Estimates, from a fitted model

The ML-estimated elastic constant C33 of HoPSe4 (I4_1/amd, #141) is 90 GPa.
Q: What is the ML-estimated elastic constant C33 of TmMg2Sn2C (I4/mmm, #139)?
A: 126 GPa.
ML-estimated C33 (Ba3GeTe4): 56 GPa
The ML-estimated elastic constant C33 of Te2S (room temperature) is 58 GPa.
Nominal ML-estimated elastic constant C33 of Sn0.94Ce0.06O2: 414 GPa